Task: estimate the ML-r2SCAN result for La2Nb7CuGe2 (#47).
Answer: room-temperature resistivity 104 micro-ohm cm